Throughout this document, values are a machine-learned model's estimates of what the named functional would produce, not calculations or measurements. Some random noise has been added.

What does ML-estimated DFT-r2SCAN give for the bulk-to-interface segregation energy of an interface between TiSi (FeB type) and SiGe(110) containing palladium at an interstitial site (remark: an idealized interface)? -1.6 eV.
Q: What is the ML-estimated DFT-r2SCAN interfacial dopant segregation energy for magnesium substituting for Si located at the Si(001)/Pd$_{5}$B$_{2}$ boundary (remark: an idealized interface)? A: -3.20 eV.
ML-estimated DFT-r2SCAN predicts the minimum segregation energy (interface minus semiconductor interior, at the most favourable site) for a single silver interstitial in the interfacial region of Mg (hcp)/SiGe(110) (remark: an idealized interface) to be -2.6 eV.
The predicted energy of segregation (dopant at the optimal interface site minus dopant in the semiconductor) for boron substituting for Si at the interface that Si(001) forms with Pd (remark: an idealized interface), using ML-estimated DFT-r2SCAN, is -1.1 eV.
Note that the ML-estimated DFT-r2SCAN segregation energy (best interface site versus semiconductor bulk, negative values favour pile-up) for the YGa$_{6}$ (relaxed from COD 1523759)/Si(001) heterointerface hosting aluminum occupying one Si site (remark: an idealized interface) is -0.9 eV.
Within ML-estimated DFT-r2SCAN, the interface segregation energy (lowest-energy interface site minus semiconductor bulk site) for an extra zinc atom between lattice sites in the interfacial region of Na (bcc)/Si(001) (remark: an idealized interface) comes to -1.88 eV.
At the ML-estimated DFT-r2SCAN level, the segregation energy per dopant atom for one aluminum atom in place of a host Si atom placed at the TiAl$_{2}$-on-Si(001) interface (remark: an idealized interface) is -1.1 eV.
In the ML-estimated DFT-r2SCAN description of an interstitial iron atom at the boundary between Si(110) and a film of SrSi (remark: an idealized interface), the segregation energy (dopant energy at the best interface site minus that inside the semiconductor) is -2.17 eV.
Question: For a single palladium interstitial at an interface site in the Pb (fcc)/Si(110) stack (remark: an idealized interface), what is the dopant segregation energy in ML-estimated DFT-r2SCAN? Answer: -1.5 eV.
[ML-estimated DFT-r2SCAN] The interfacial segregation energy for the a-Ti$_{0.6}$Zn$_{0.4}$O$_{1.6}$/SiGe(001) interface with one aluminum atom in an interstitial position (remark: an idealized interface; a learned potential made the glass) is -4.9 eV.
